Estimated by a model fitted to DFT

CoSi2(111)/Ag(100) was studied in ML-r²SCAN+rVV10, where its work of separation W_sep equals 2.2 J m-2.
Within ML-r²SCAN+rVV10, Mo(111)/Pd3P2S8(0001) (remark: this method failed a lab check: work of separation) is found to have a work of separation W_sep of 2.3 J m-2.
Within ML-r²SCAN+rVV10, P4/nmm PrOCl(001) on C2/c Li3TaO4(001) is found to have a work of separation W_sep of 0.6 J m-2.
I-4 Ni3P(110) on P6/mmm YGa2(0001) was studied in ML-r²SCAN+rVV10, where its work of separation W_sep equals 3 J m-2.
R-3m NaInS2(10-14) on P-4m2 InGaAs2(100) [zincblende (110)] was studied in ML-r²SCAN+rVV10, where its work of separation W_sep equals 0.6 J m-2.
P63/mmc Ta4AlC3(0001) on Pm-3m HfRu(110) was studied in ML-r²SCAN+rVV10, where its work of separation W_sep equals 4.6 J m-2.
YAg(110)/Hf3Ge2(110) was studied in ML-r²SCAN+rVV10, where its work of separation W_sep equals 3.2 J m-2.
SrGa4(101)/Co2FeAl(100) was studied in ML-r²SCAN+rVV10, where its work of separation W_sep equals 3.3 J m-2.